{"compound": "Sr3Lu4O9", "space_group": "R3", "method": "ML-r2SCAN", "vibrational free energy (100 K) [meV/atom]": 48.3}
{"compound": "SePS4", "space_group": "P-1", "method": "ML-r2SCAN+rVV10", "vibrational free energy (100 K) [meV/atom]": 42.2}
{"compound": "monoclinic Ba3Zn2Pt4", "space_group": "C2/m, No. 12", "method": "ML-r2SCAN", "vibrational free energy (100 K) [meV/atom]": 6.7}
{"compound": "monoclinic Ir2Ta9", "space_group": "P2_1/c, No. 14", "method": "ML-r2SCAN", "vibrational free energy (100 K) [meV/atom]": 20.0}
{"compound": "monoclinic RbNb(AsO4)2", "space_group": "C2/c, No. 15", "method": "ML-r2SCAN", "vibrational free energy (100 K) [meV/atom]": 68.1}
{"compound": "orthorhombic Ba4B2ON4", "space_group": "Cmce, No. 64", "method": "ML-r2SCAN", "vibrational free energy (100 K) [meV/atom]": 62.4}
{"compound": "rhombohedral RbRhSe2", "space_group": "R-3m, No. 166", "method": "ML-r2SCAN+rVV10", "vibrational free energy (100 K) [meV/atom]": 21.5}
{"compound": "monoclinic molybdenum oxytrichloride", "space_group": "P2_1/c, No. 14", "method": "ML-r2SCAN+U", "vibrational free energy (100 K) [meV/atom]": 39.3}
{"compound": "tetragonal ordered In0.75Al0.25P", "space_group": "I-42m, No. 121", "method": "ML-r2SCAN", "vibrational free energy (100 K) [meV/atom]": 38.9}
{"compound": "monoclinic NaGdMgMoO6", "space_group": "P2_1, No. 4", "method": "ML-r2SCAN", "vibrational free energy (100 K) [meV/atom]": 64.2}
{"compound": "MgCrO4", "space_group": "Fmmm", "method": "ML-r2SCAN", "vibrational free energy (100 K) [meV/atom]": 77.1}
{"compound": "monoclinic SrCaLu2O5", "space_group": "P2_1/m, No. 11", "method": "ML-r2SCAN+U", "vibrational free energy (100 K) [meV/atom]": 50.6}
{"compound": "monoclinic CaLaCrVO6", "space_group": "Pc, No. 7", "method": "ML-r2SCAN", "vibrational free energy (100 K) [meV/atom]": 63.4}
{"compound": "triclinic PbV12O30", "space_group": "P1, No. 1", "method": "ML-r2SCAN+U", "vibrational free energy (100 K) [meV/atom]": 72.7}
{"compound": "NaGeP", "space_group": "P63mc", "method": "ML-r2SCAN+rVV10", "vibrational free energy (100 K) [meV/atom]": 31.7}
{"compound": "cubic divanadium nitride", "space_group": "Fm-3m, No. 225", "method": "ML-r2SCAN", "vibrational free energy (100 K) [meV/atom]": 67.5}
{"compound": "triclinic IrAs3O9", "space_group": "P-1, No. 2", "method": "ML-r2SCAN", "vibrational free energy (100 K) [meV/atom]": 77.5}
{"compound": "trigonal Ta2Ge2Se", "space_group": "P-3m1, No. 164", "method": "ML-r2SCAN", "vibrational free energy (100 K) [meV/atom]": 25.9}
{"compound": "monoclinic MnSnS4", "space_group": "C2/m, No. 12", "method": "ML-r2SCAN+rVV10", "vibrational free energy (100 K) [meV/atom]": 39.5}
{"compound": "trigonal Ba3LaNb2O9", "space_group": "P-3m1, No. 164", "method": "ML-r2SCAN+U", "vibrational free energy (100 K) [meV/atom]": 46.2}
{"compound": "Yb3Mg2Be4Bi3Te3Se6", "space_group": "P213", "method": "ML-r2SCAN", "vibrational free energy (100 K) [meV/atom]": 25.4}
{"compound": "tetragonal GeTeS", "space_group": "I4/mcm, No. 140", "method": "ML-r2SCAN+rVV10", "vibrational free energy (100 K) [meV/atom]": 24.0}
{"compound": "rhombohedral Y28InGa3N32", "space_group": "R-3m, No. 166", "method": "ML-r2SCAN", "vibrational free energy (100 K) [meV/atom]": 54.7}
{"compound": "tetragonal NiCoYO4", "space_group": "P4_122, No. 91", "method": "ML-r2SCAN+U", "vibrational free energy (100 K) [meV/atom]": 63.5}